ML estimates for real and hypothetical materials (not simulated directly):

Formula	Method	Remark	Conduction offset (film less substrate) [eV]
KTaO₃(110) [Pm-3m]/TmOI(001) [P4/nmm] heterojunction	ML-r²SCAN+rVV10 with HSE06 band edges	4f levels left out	-1.73
Ca₃WO₆(10-1) [P2₁/c]/Ba₃W₂O₉(11-20) [R-3c] heterojunction	ML-r²SCAN+rVV10 with HSE06 band edges	-	-0.29
KBr(110) [Fm-3m]/BaF₂(110) [Fm-3m] heterojunction	ML-r²SCAN+rVV10 with HSE06 band edges	-	-0.69
Cs₂HgO₂(001) [I4/mmm]/CuGaSe₂(110) [I-42d] heterojunction	ML-r²SCAN+rVV10 with HSE06 band edges	-	2.72